Read every value below as a machine-learned estimate of what the stated method would give, not as a calculation or measurement. Some random noise has been added.

We consider the V3Ge (relaxed from COD 1538974)/Si(001) heterointerface hosting an extra O atom between lattice sites (remark: an idealized interface), for which the ML-predicted r2SCAN segregation energy per dopant atom is 0.68 eV.
The entry for SiGe (F-43m) with an extra Li atom between lattice sites sitting right next to Nb on the Ge sublattice records the ML-predicted HSE06 pairing energy (isolated neutral defects minus neutral pair, positive if bound) as 0.8 eV.
The energy of segregation (dopant at the optimal interface site minus dopant in the semiconductor) for the amorphous Ho2Si2O7/Si(001) heterointerface hosting a single Pd interstitial (remark: an idealized interface; a learned potential made the glass), according to ML-predicted r2SCAN, is -0.4 eV.
The film-substrate work of separation (including relaxation, with the impurity remaining on the surface where it is more stable) obtained with ML-predicted r2SCAN for Al(111) in contact with TiSi-ended Mn5Si3-type Ti5Si3(0001) across an interface containing N impurities at 4.2e14 cm⁻² (remark: not checked against measurements) is 2.3 J/m2.
The ML-predicted r2SCAN+rVV10 work of separation for a film of Ru(0001) on γ-LiAlO2-type LiAlO2(100) with Si impurities at 1.4e15 cm⁻² at the interface (remark: this method failed a lab check: a work of adhesion's change between two substrates) is about 0.75 J/m².
The ML-predicted HSE06 value of the binding energy (separated minus paired, all defects neutral) for the first-neighbour pair formed by a single Be atom replacing Ge and one Li atom in place of a host Ge atom in Ge (Fd-3m) is 1.5 eV.
Based on ML-predicted HSE06, the pair binding strength (energy by which the neutral pair lies below its separate neutral constituents) for a defect pair in fluorite CaF2 with Sn at a site normally held by Ca next to the F vacancy is estimated at about 0.7 eV.
Density functional theory with ML-predicted HSE06 puts the incremental binding energy (separate cluster and interstitial minus the combined complex, all neutral) for one Hf atom in an interstitial position bound to the Sb2V complex in silicon at 2.3 eV.
Method: ML-predicted r2SCAN; property: interface segregation energy (lowest-energy interface site minus semiconductor bulk site); structure: one Zn atom in an interstitial position at the buried interface of Er-covered Si(001) (remark: an idealized interface); value: -3.05 eV.
